Machine-learning estimates, not calculations

## hexagonal Ti(101̄0) deposited on orthorhombic TiB(001)
estimated r2SCAN+rVV10 results
W_sep: 5.58 J/m²

## I4/mmm Y2BiO2(001) on Fm-3m InTe(100)
estimated r2SCAN+rVV10 results
W_sep: 1.96 J/m²

## I4/mcm Co2B(110) on Cmcm Nb2B3(010)
estimated r2SCAN+rVV10 results
W_sep: 5.03 J/m²

## hexagonal WN(101̄0) deposited on hexagonal CuAlO₂(101̄0)
estimated r2SCAN+rVV10 results
remark: this method failed a lab check: work of separation
W_sep: 0.97 J/m²

## C2/m AlNbO4(001) on R-3m RbNdO2(0001)
estimated r2SCAN+rVV10 results
W_sep: 0.48 J/m²

## hexagonal NiSb(101̄0) deposited on cubic NaBr(100)
estimated r2SCAN+rVV10 results
remark: this method failed a lab check: work of separation
W_sep: 0.22 J/m²

## rhombohedral MoB₂(011̄2) deposited on cubic Co(111)
estimated r2SCAN+rVV10 results
W_sep: 3.58 J/m²

## monoclinic ZrTe₃(001) deposited on trigonal TiS₂(0001)
estimated r2SCAN+rVV10 results
remark: this method failed a lab check: work of separation
W_sep: 0.3 J/m²

## hexagonal MgTe(112̄0) deposited on orthorhombic Rb₂S₃(010)
estimated r2SCAN+rVV10 results
W_sep: 0.46 J/m²

## Im-3m W(110) on I4/mcm Zr2Ni(211)
estimated r2SCAN+rVV10 results
W_sep: 4.97 J/m²

## P4/mmm TiAl(001) on Pa-3 PdAs2(111)
estimated r2SCAN+rVV10 results
W_sep: 3.94 J/m²

## Immm CsS(010) on R-3c NaNO3(0001)
estimated r2SCAN+rVV10 results
W_sep: 0.51 J/m²

## hexagonal Ru(101̄0) deposited on orthorhombic NbB(010)
estimated r2SCAN+rVV10 results
W_sep: 5.66 J/m²

## cubic Ta(110) deposited on trigonal Sb₂Te(0001)
estimated r2SCAN+rVV10 results
W_sep: 2.64 J/m²

## monoclinic LaTaO₄(001) deposited on cubic SiGe(110)
estimated r2SCAN+rVV10 results
W_sep: 1.1 J/m²

## monoclinic Hf₂Te(100) deposited on hexagonal Sr(0001)
estimated r2SCAN+rVV10 results
W_sep: 1.24 J/m²

## Mg(0001) coating on Zr-terminated CaZrO₃(010) (orthorhombic perovskite structure)
estimated r2SCAN+rVV10 results
remark: this method failed a lab check: a work of adhesion's change between two substrates
W_sep: 0.97 J/m²

## Ce(111) coating on Pd₂Si(0001) (Fe2P structure)
estimated r2SCAN+rVV10 results
remark: this method has passed no lab check, and failed one on pairs that react
W_sep: 3.1 J/m²

## cubic FeNi₃(111) deposited on orthorhombic Pd₂B(101)
estimated r2SCAN+rVV10 results
W_sep: 3.79 J/m²

## Pb(001) coating on BaWO₄(001) (scheelite structure)
estimated r2SCAN+rVV10 results
remark: this method failed a lab check: a work of adhesion's change between two substrates
W_sep: 0.31 J/m²

## cubic BeTe(110) deposited on cubic LaP(100)
estimated r2SCAN+rVV10 results
W_sep: 0.48 J/m²

## Fm-3m Pd(111) on Fd-3m ZrMo2(100)
estimated r2SCAN+rVV10 results
W_sep: 5 J/m²

## tetragonal NbP(001) deposited on rhombohedral FeBO₃(101̄4)
estimated r2SCAN+rVV10 results
remark: this method failed a lab check: work of separation
W_sep: 2.65 J/m²

## P63/mmc MoS2(0001) on F-43m ZnSe(110)
estimated r2SCAN+rVV10 results
W_sep: 0.25 J/m²